According to an ML model of the study of adsorption in HSE06 (starting from r²SCAN's structures), the (110) surface plane of potassium sodium titanium oxide KNaTiO3 (C2/c) has an E_ads of H2O (HSE06) of -0.77 eV.

According to ML-r2SCAN meta-GGA, the (001) surface plane of Ir-Ni compound IrNi (P4/nmm) has an adsorption energy of NH3 calculated with the r²SCAN functional of -0.98 eV.

At the ML model of the study of adsorption in HSE06+D4 (starting from r²SCAN's structures) level, the (100) surface plane of KAgFe2Nb4O14 (P2_1) shows an E_ads of OH (HSE06+D4) of 1.48 eV.

According to an ML model of the study of adsorption in HSE06 (starting from r²SCAN's structures), the (110) surface plane of Ni-Ga-Mo compound Ni2GaMo (Fm-3m) has a sulfur adsorption energy calculated with the HSE06 hybrid functional of -2.42 eV.

At the ML-RPBE level, the (100) surface plane of Li-Pd-Au compound LiPd4Au (Cmmm) shows an energy of adsorption of OH (GGA-RPBE) of 0.34 eV.

At the ML-RPBE level, the (001) surface plane of strontium digermanide (Pnma) shows an Ead of O using RPBE of -0.21 eV.

According to ML-RPBE, the (021) surface plane of Pd-Cu-Hg compound Pd2CuHg2 (Cmmm) has an Ead of O using RPBE of 1.98 eV.

According to an ML model of the study of adsorption in HSE06 (starting from r²SCAN+rVV10's structures), the (001) surface plane of nickel tin selenide Ni5SnSe2 (I4/mmm) has an oxygen adsorption energy calculated with the HSE06 hybrid functional of 2.98 eV.

At the ML-r2SCAN meta-GGA level, the (101) surface of MgSnO (P21212) shows a F adsorption energy (r2SCAN) of -2.03 eV.

According to ML-RPBE, the (001) surface plane of Pd-Rh-Ga compound Pd3Rh2Ga4 (I4/mmm) has an Ead of H using RPBE of 0.05 eV.

According to ML-RPBE, the (010) surface plane of calcium orthogermanate (P2_1/c) has an Ead of O using RPBE of 2.41 eV.

According to an ML model of the study of adsorption in HSE06 (starting from r²SCAN+rVV10's structures), the (001) surface plane of Cu-Au-V compound Cu2Au9V (Cmcm) has an E_ads of CO (HSE06) of -0.59 eV.